Surrogate-model predictions

ML-r²SCAN+rVV10 gives Nb3Au (100) (Pm-3n)/ZrO2 (110) (Pca2_1) (remark: this method failed a lab check: work of separation) a separation work of 2.44 J m-2.